# Values estimated by a neural network for possibly hypothetical materials (not calculations)

Crystal; Space group; Case; Functional; Remark; Result
Hf2TaO5N; P21/c; neutral missing oxygen atom, O-rich; ML-DFT-r2SCAN; -; defect formation energy 6.15 eV
Y3InC2; Pmmn; (1 0 1)-oriented surface; ML-RPBE; -; adsorption energy of OH by RPBE -2.09 eV
Hf3Si2/GaN(0001) interface; -; -; ML-r2SCAN with HSE06 band edges; this method failed a lab check; electron barrier 0.37 eV
a-Si0.48Sr0.33Ta0.19O1.03N0.49; -; -; an ML model of a learned potential; -; density 4.48 g/cm³
Zn2TeO5; P21; (1 1 -2)-oriented surface, from the bulk band edges; ML-DFT-r2SCAN; -; ionization energy 7.54 eV
Ti8Fe2Cu3Si9Ge7; Pnnm; (1 1 0)-oriented surface; ML-DFT-r2SCAN; -; work function 4.38 eV
a-Si0.5Ta0.29Zr0.11B0.1O1.63N0.31; -; -; ML-r2SCAN+rVV10; a learned potential made the glass; Young's modulus 85 GPa
rubidium hexafluorostannate (Rb2SnF6); P-3m1; -; ML-DFT-HSE06; -; electronic permittivity 2.06
CdZnS2; I-42d; -; ML-r2SCAN+rVV10; -; mean electron mass 0.184 m_e
PbZrxGe1−xO3 (x = 0.25)/Sr0.5Ca0.5Sn0.25Ti0.75O3 heterojunction, strained to AgNbO3 (001); -; -; an ML model of a dielectric-dependent hybrid + SOC; this method failed a lab check; hole barrier from the first layer into the second 0.88 eV
Pt(100) contact to 1L GeSe; -; -; ML-r2SCAN+rVV10; -; unrelaxed work of separation 3.01 J/m²
Lu2AlSi2; Immm; (100) surface; ML-DFT-r2SCAN; -; surface energy 1.38 J/m2